FeCuSn4Ru3Pt12 [P31m] by ML-DFT-r2SCAN => estimated E_g 0.00 eV